Compound  Symmetry  Case  Theory  Result
AuGeAs₂  I4̄2d  one germanium and one gold atom with their lattice sites swapped, charge: 0  ML-r2SCAN  energy to exchange two nearby atoms 0.55 eV
V6CrSi4Ge  P2  -  ML-PBEsol  phonon-limited resistivity at 300 K 92 μΩ cm
(213̄1)-oriented BaIr₂Al₉ surface  P6/mmm  -  ML-r2SCAN  work function 3.96 eV
BaSrMnWO6  P-1  -  ML-r²SCAN+U  estimated band gap 2.40 eV